Surrogate-model predictions

{"formula": "α-quartz SiO₂", "case": "Ca-vacancy pair (CaSi–VO)", "xc": "ML-predicted HSE06", "pairing energy (isolated defects minus complex) for Fermi level in the middle of the gap [eV]": 3.11}
{"formula": "monoclinic ordered Hf₀.₅Zr₀.₅O₂", "sg": "Pc", "case": "In-Sc pair (InZr–ScHf), ordered alloy phase", "xc": "ML-estimated HSE06", "pairing energy (isolated defects minus complex) for (In(Zr)-Sc(Hf))× from In(Zr)× + Sc(Hf)× [eV]": 0.8}
{"formula": "GaN", "case": "complex formed by an interstitial O atom and an interstitial vanadium atom", "xc": "ML-predicted HSE06", "pairing energy (isolated defects minus complex) for (Oᵢ-vanadiumᵢ)•• from Oᵢ× + vanadiumᵢ•• [eV]": 1.02}
{"formula": "ferroelectric orthorhombic HfO₂", "case": "Ag-W pair (AgHf–WHf)", "xc": "estimated HSE06", "pairing energy (isolated defects minus complex) for neutral pair from neutral constituents [eV]": 4.97}
{"formula": "4H-SiC", "sg": "P6₃mc", "case": "Y-vacancy pair (YC–VC)", "xc": "ML-HSE06", "pairing energy (isolated defects minus complex) for (Y(C)-V(C))× from Y(C)× + V(C)× [eV]": 3.21}
{"formula": "rutile SnO2", "sg": "P42/mnm", "case": "Be on Sn's site next to Mg on Sn's site", "xc": "surrogate HSE06", "pairing energy (isolated defects minus complex) for (Be(Sn)-Mg(Sn))× from Be(Sn)× + Mg(Sn)× [eV]": 1.62}
{"formula": "GaP", "case": "Li-Si pair (LiGa–SiGa)", "xc": "surrogate HSE06", "pairing energy (isolated defects minus complex) for (Li(Ga)-Si(Ga))× from Li(Ga)′ + Si(Ga)• [eV]": 0.52}
{"formula": "wurtzite ZnO", "sg": "P63mc", "case": "Ca on Zn's site next to Fe on Zn's site", "xc": "surrogate HSE06", "pairing energy (isolated defects minus complex) for neutral pair from neutral constituents [eV]": 0.08}
{"formula": "monoclinic ZrO₂", "case": "Sn-F pair (Sn(Zr)–Fᵢ)", "xc": "ML-estimated HSE06", "pairing energy (isolated defects minus complex) for (Sn(Zr)-Fᵢ)′′′ from Sn(Zr)′′ + Fᵢ′ [eV]": 0.04}
{"formula": "Si2N2O", "sg": "Cmc21", "case": "Ta on Si's site next to W on Si's site", "xc": "estimated HSE06", "pairing energy (isolated defects minus complex) for neutral pair from neutral constituents [eV]": 0.82}
{"formula": "Si", "case": "Fe-vacancy pair (FeSi–VSi)", "xc": "ML-estimated HSE06", "pairing energy (isolated defects minus complex) for (Fe(Si)-V(Si))′ from Fe(Si)× + V(Si)′ [eV]": 1.98}
{"formula": "cubic C", "sg": "Fd3̄m", "case": "Bi-Ni pair (Bi(C)–Niᵢ)", "xc": "estimated HSE06", "pairing energy (isolated defects minus complex) for (Bi(C)-Niᵢ)× from Bi(C)× + Niᵢ× [eV]": 1.84}